Estimated by a model fitted to DFT

Compound; Space group; Case; Functional; Result
3C-SiC; -; vacancy-assisted Zr on C sites (with V_C) with charge -2; estimated r2SCAN; migration enthalpy 5.02 eV
fcc Ni; -; Ni-site Sc with an adjacent Ni vacancy; ML-predicted r2SCAN; migration energy 1.36 eV
Sc2O3; Ia-3; interstitial arsenic diffusion, bixbyite, charge -1; ML-estimated r2SCAN; migration barrier 1.18 eV
MgO; Fm-3m; substitutional C on the Mg sublattice diffusing with a Mg vacancy, q = -2, rock-salt; ML-estimated r2SCAN; energy barrier for diffusion (excluding formation) 2.91 eV
TiO2; -; interstitial Ru in charge state 0, anatase; ML-predicted HSE06; diffusion barrier 1.4 eV
HfO2; -; Y atom at an interstitial site with charge +3, monoclinic; ML-r2SCAN; kinetic barrier to long-range diffusion 2.31 eV
θ-Al2O3; -; Al-site Cd with an adjacent Al vacancy in the -4 charge state; ML-predicted r2SCAN; migration energy 2.39 eV
InP; F-43m; C migration by the interstitial mechanism, zinc-blende, charge -2; estimated r2SCAN; migration barrier 1.29 eV
LiTaO3; R3c; Sb migration by the interstitial mechanism, rhombohedral, charge +1; surrogate r2SCAN; hopping barrier for long-range diffusion 0.9 eV
wurtzite BeO; -; F on the O site paired with a O vacancy carrying total charge +1; ML-r2SCAN; hopping barrier for long-range diffusion 4.68 eV
Y2O3; Ia-3; Ni interstitial with charge +1, bixbyite; estimated HSE06; activation energy for migration 0.94 eV
Ge; Fd-3m; interstitial Au in charge state +1, diamond-cubic; ML-r2SCAN; energy barrier for diffusion (excluding formation) 0.29 eV